Crystal, Symmetry, Method, ΔHf [eV/atom]
Pd2Cu6Au, Pbca, ML-DFT (r2SCAN), -0.1